Machine-learning estimates (not first-principles results):

triclinic C₉H₁₀N₂O in P-1 was studied in ML-r²SCAN+rVV10 (remark: without LO-TO splitting), where its highest zone-center phonon equals 3268 cm⁻¹. Ca3Ti2O7 in Cmc21 was studied in ML-r²SCAN+U (remark: without LO-TO splitting), where its highest zone-center phonon equals 788 cm⁻¹. Within ML-DFT (r2SCAN), CeNiGa6 in C2/m (remark: without LO-TO splitting) is found to have a highest zone-center phonon of 263 cm⁻¹. Within ML-r²SCANh, Ba3La4O9 in R3 (remark: without LO-TO splitting) is found to have a highest zone-center phonon of 587 cm⁻¹.